Estimates from a network trained on simulations for materials that may not exist:

Calculations on the (10-1) surface of NaCaPS4 [P21/m] with ML-r2SCAN+rVV10 yield an ionization potential of 5.29 eV.

Calculations on a (100) slab of Ca₂Zr₃O₈ [#14] with ML-r2SCAN+rVV10 yield an ionization potential of 4.99 eV.

Calculations on a (010) slab of LiI·H₂O [#51] with ML-r2SCAN+rVV10 yield an ionization potential of 6.07 eV.

With ML-r2SCAN meta-GGA, we obtain for a (101) slab of CaHfN₂ [#96] an ionization potential of 3.32 eV.